Estimated by a model fitted to DFT

{"formula": "Ba(110) on Ti2N(101) (anti-rutile structure)", "xc": "estimated r²SCAN+rVV10", "remark": "this method has passed no lab check, and failed one on pairs that react", "work of separation (WoS) [J m-2]": 1.52}
{"formula": "cubic TiRu(100) grown on cubic LuPd(111)", "xc": "estimated r²SCAN+rVV10", "work of interfacial separation [J m-2]": 3.62}
{"formula": "CaCu5-type YCo₅(112̄1) grown on B2 TiRe(100)", "xc": "estimated r²SCAN+rVV10", "work of interfacial separation [J m-2]": 4.7}
{"formula": "Ba(110) coating on InTaO₄(010)", "xc": "estimated r²SCAN+rVV10", "remark": "this method failed a lab check: a work of adhesion's change between two substrates", "work of separation (WoS) [J m-2]": 2.25}
{"formula": "P6/mmm YB2(11-20) on Pm-3m PbTiO3(100)", "xc": "estimated r²SCAN+rVV10", "remark": "this method failed a lab check: work of separation", "work of interfacial separation [J m-2]": 2.7}
{"formula": "tetragonal CuInSe₂(110) grown on hexagonal SrP(101̄0)", "xc": "estimated r²SCAN+rVV10", "work of interfacial separation [J m-2]": 1.06}
{"formula": "Pt(111) coating on baddeleyite-structured ZrO₂(111)", "xc": "estimated r²SCAN+rVV10", "remark": "this method failed a lab check: a work of adhesion's change between two substrates", "work of separation (WoS) [J m-2]": 1.24}
{"formula": "tetragonal GeO₂(100) grown on TiO₂(110) (P4₂/mnm)", "xc": "estimated r²SCAN+rVV10", "work of interfacial separation [J m-2]": 0.39}
{"formula": "β-Ta₂N(112̄1̄) grown on fcc Th(100)", "xc": "estimated r²SCAN+rVV10", "work of interfacial separation [J m-2]": 3}
{"formula": "CsCl-type LiTl(111) grown on cubic LaPt₂(111)", "xc": "estimated r²SCAN+rVV10", "work of interfacial separation [J m-2]": 1.89}
{"formula": "hexagonal AuSn(0001) grown on cubic Cu₃Au(100)", "xc": "estimated r²SCAN+rVV10", "work of interfacial separation [J m-2]": 2.62}
{"formula": "cubic SrPd₂(110) grown on B2 ErMg(100)", "xc": "estimated r²SCAN+rVV10", "work of interfacial separation [J m-2]": 3.02}